ML-DFT-r2SCAN gives a film of InTc on HfSiO4 (remark: a learned potential made the glass; this method failed a lab check) an effective work function of the metal on the dielectric of 4.3 eV.